LaBiF6 in Amm2 / ML-r2SCAN shifted to the HSE06 gap / n at 589 nm 1.8
Rb₆Si₁₀O₂₃ in Amm2 / ML-r2SCAN shifted to the HSE06 gap / n at 589 nm 1.5
CsHICl in Pm / ML-r2SCAN+rVV10 shifted to the HSE06 gap / n at 589 nm 1.7
EuKBr₃ in Pnma / ML-r2SCAN+rVV10 shifted to the HSE06 gap / n at 589 nm 1.7
GeBPO5 in Pmmn / ML-r2SCAN+rVV10 shifted to the HSE06 gap / n at 589 nm 1.8
V₃NaF₇ in C2 / ML-r2SCAN+U shifted to the HSE06 gap / n at 589 nm 1.6
Al₂BeMgSi₂N₆ in P2₁ / ML-r2SCAN shifted to the HSE06 gap / n at 589 nm 2.0
Ca₁₀H₄Br₄S₂ in P1̄ / ML-r2SCAN+rVV10 shifted to the HSE06 gap / n at 589 nm 2.4
C₁₂H₃₀IKN₆O₆ in R3̄ / ML-r2SCAN+rVV10 shifted to the HSE06 gap / n at 589 nm 1.7
LuPbKI₆ in P3̄1c / ML-r2SCAN shifted to the HSE06 gap + spin-orbit coupling / n at 589 nm 2.2
RbGaUO₁₀P₂ in Pma2 / ML-r2SCAN shifted to the HSE06 gap / n at 589 nm 1.7
LiP₂ in P2₁/c / an ML model of an independent-particle absorption spectrum (r2SCAN, shifted to HSE06's gap) / n at 589 nm 3.1